Properties predicted by machine learning for known or invented materials (not first-principles results)

1. glassy B47N35In18 (mass density 1.885 g cm⁻³): ML-r2SCAN+rVV10 (remark: a learned potential made the glass) Young's modulus (Y) 93 GPa
2. glassy 54.9SiO2-22P2O5-23.2ZrO2 (mol%): ML-r2SCAN with HSE06's shift (remark: a learned potential made the glass; this method failed a lab check) estimated Tauc gap 6.00 eV
3. AsHfTe (Immm, orthorhombic): ML-r2SCAN bulk resistivity at room temperature 42.8 uOhm cm
4. ZnAl2O4(110) (Fd-3m)/Lu2Sn2O7(110) (Fd-3m) heterojunction: ML-r2SCAN+rVV10 with HSE06 band edges valence band lineup (ZnAl2O4 measured from Lu2Sn2O7) -0.13 eV